Machine-learning estimates, not calculations

- m-HfO₂, B–Ta defect pair (B_Hf–Ta_Hf): estimated DFT-HSE06 complex binding energy (positive if bound) for B_Hf⁰ + Ta_Hf¹⁺ → (B_Hf–Ta_Hf)¹⁺ 0.3 eV
- α-Al₂O₃, Ge–Co defect pair (Ge_Al–Coᵢ): surrogate DFT-HSE06 complex binding energy (positive if bound) for Ge_Al¹⁻ + Coᵢ¹⁺ → (Ge_Al–Coᵢ)⁰ 1.26 eV
- wurtzite GaN [P6₃mc, hexagonal], C–Fe defect pair (C_N–Feᵢ): ML-estimated DFT-HSE06 complex binding energy (positive if bound) for C_N⁰ + Feᵢ²⁺ → (C_N–Feᵢ)²⁺ 1.81 eV
- beta-Ga₂O₃ [C2/m, monoclinic], Na–F defect pair (Na_Ga–Fᵢ): ML-estimated DFT-HSE06 complex binding energy (positive if bound) for Na_Ga¹⁺ + Fᵢ⁰ → (Na_Ga–Fᵢ)¹⁺ 1.49 eV
- ZB GaAs, C–H defect pair (C_Ga–Hᵢ): ML-estimated DFT-HSE06 complex binding energy (positive if bound) for neutral pair from neutral constituents 2.87 eV
- zinc blende InP [F-43m, cubic], W–vacancy defect pair (W_In–Va_In): surrogate DFT-HSE06 complex binding energy (positive if bound) for W_In²⁺ + Va_In²⁻ → (W_In–Va_In)⁰ 2.08 eV
- alpha-quartz SiO₂ [P3₂21, trigonal], N–O defect pair (N_O–Oᵢ): ML-predicted DFT-HSE06 complex binding energy (positive if bound) for N_O¹⁻ + Oᵢ²⁻ → (N_O–Oᵢ)³⁻ -1.53 eV
- 4H-SiC [P6₃mc, hexagonal], Na–Sc defect pair (Na_C–Sc_Si): ML-predicted DFT-HSE06 complex binding energy (positive if bound) for Na_C²⁻ + Sc_Si¹⁻ → (Na_C–Sc_Si)³⁻ -0.35 eV